ML-r²SCAN predicts that NiRh2Fe8 in C2/m has a reflectance at a wavelength of 550 nm of 56.2 %. ML-r2SCAN+rVV10 gives CuGaP in P3 a current spin polarization of 11 %. ML-r²SCAN gives CaPtAgAl5 in Imm2 a wavelength of the reflectance dip of 681 nm. ML-r²SCAN predicts that amorphous Co64Fe23Nb13 (remark: a learned potential made the glass) has a mean coordination number of 12.7. ML-r²SCAN gives ordered Nb0.25Ta0.75V2 in P3m1 a mass density of 9.6 g cm⁻³. ML-r²SCAN gives Zr2NbZn5 in R3 a lightness in the CIE L*a*b* color space of 76.9. ML-HSEsol, of the electrons alone, at long wavelengths predicts that Y2Zn3PIBr10 in Pm has a linear birefringence of 0.138. ML-r²SCAN gives FrBa2Mg2F9 in I41/a a gap to the next-higher conduction band of 0.73 eV. ML-r²SCAN gives Ag2SnF8 in R-3m a phonon free energy at 50 K of 44.9 meV atom⁻¹. ML-PBEsol+U gives AuRuF6 in P-1 a strongest infrared line wavenumber of 535 cm^-1. ML-r²SCAN predicts that Ti4NbV6Mo7 in Imm2 has an elastic stiffness C11 of 285 GPa. ML-r²SCAN predicts that Cu2ScZnO4 in P-3m1 has an estimated hydrostatic deformation potential of the gap (dE_g/dlnV) of -3.00 eV.